Estimated by a model fitted to DFT

We ran ML-estimated HSE06 on a nearest-neighbor pair of interstitial Ni and a missing Si atom in diamond cubic Si (Fd-3m) and found that its binding energy (positive if they attract) (v_Si(-2) + Ni_i(0) → v_Si–Ni_i(-2)) is 1.5 eV.
When N at an interstitial site directly beside In occupying one Si site in 4H-SiC is calculated with surrogate HSE06, the binding energy for In_Si(-1) + N_i(-1) → In_Si–N_i(-2) is -0.5 eV.
We ran ML-HSE06 on a complex of an As_N substitution and titanium at an aluminum site in wurtzite AlN and found that its complex binding energy with E_F at the valence band's top is -0.98 eV.
When Mo at a site normally held by Ga as a nearest neighbour of the Al_Ga substitutional defect in β-Ga2O3 is calculated with estimated HSE06, the binding energy, neutral complex from neutral partners is -0.01 eV.
When gallium in place of one arsenic atom next to interstitial potassium in zinc-blende GaAs is calculated with estimated HSE06, the binding energy (positive if they attract) (Ga_As(0) + K_i(+1) → Ga_As–K_i(+1)) is 0.32 eV.
We ran ML-HSE06 on substitutional Lu on the Hf sublattice paired with a Mg atom occupying a Hf site in monoclinic HfO2 (P21/c) and found that its binding energy (attraction positive) for Lu_Hf(-1) + Mg_Hf(+1) → Lu_Hf–Mg_Hf(0) is 0.74 eV.
When a lithium atom occupying a germanium site next to substitutional silicon on the germanium sublattice in rutile GeO2 is calculated with estimated HSE06, the neutral-state association energy is 0.44 eV.
When substitutional Hf on the B site next to a single Fe atom replacing B in h-BN is calculated with ML-predicted HSE06, the binding energy of the -1 complex is 1.15 eV.